{"compound": "tantalum trisulfide (TaS3)", "space_group": "P21/m", "method": "ML-r2SCAN+rVV10", "imaginary part of the interband dielectric function at 1 eV": 2.96}